tetragonal As2SnSr(1 1 0) (#140) / ML-r2SCAN meta-GGA / ionization potential 2.6 eV